Estimates, from a fitted model

Each compound, then its ML-estimated C_44 [GPa]
Tb2AuGa is 40.9
Fe2Ge is 50.1
Si2Rh [P4/mmm] is 63
Tm5Sb4 is 28.3
LaHo2Ti2BrO8 is 44.6
Ti0.04Nb0.96 is 21.8
Nb0.21Mo0.79 is 96
Er2.85Gd0.15Al2 [P42/mnm] is 41.1
Ga5.81Te1.19Ti3 is 60
Ag0.94Ir0.06 is 40.9
HoGe2Rh2C is 54
KAs3 is 7.8
Fe0.87Mn0.13 is 119
La6ZnS10 is 34.9
BaNb0.9Ni0.1O3 is 71
BaN is 15.6
F2 is 1.66
Pb0.8Sb0.2 is 14.4
Hf0.87Y0.13O1.909 is 70
Cu2.45P1.55 is 50.1
Ti0.31Fe2.69O4 [Fd-3m] is 70
Ta3Co2N7 is 101
W3Sb7 is 68
Cr0.78Nb2.22 is 33.4
Sr0.74Fe0.18Be0.048Cu0.032Al2O4 is 60
BaSb3Ge is 19.8
Al0.1Ti0.9B1.97 is 238
BeIr3S7 is 75
TmPS4 is 21.5
TbNi2B2N is 77
InAsS4 is 19.4
Mn23In23Ni54 is 81